crystal	symmetry	theory	ΔHf [eV atom⁻¹]
Fe₅Ga₇ScTa	R-3m	ML-DFT-r2SCAN	-0.18
Bi₄Hf₃N₂Re₂Rh	Pmmn	ML-DFT-r2SCAN	-0.60